Estimates, from a fitted model

ML-estimated θ_D [K]
Co₂.₁₅PtIr₄B₂ | 300
Mg4 P6 Pd7 | 270
C3Cr2La2 | 350
AlCd12C2 | 180
Rh₀.₇₅Ni₀.₂₅P | 420
Mg1 Te6 Y6 | 230
Cr₀.₆₀₅Ga₀.₆₀₅Te₂ | 190
Bi2 Pt3 | 180
La1 O12 Y4 | 460
Gd₀.₉₇La₀.₀₃Ni₀.₇₂Bi₁.₉₁ | 180
BaIrGe3 | 270
K3HgI5 | 97
GdSbO | 250
As2 F13 Fe1 Tl1 | 190
Al1 Mn1 Si1 | 690
Mo2 S2 Y1 | 330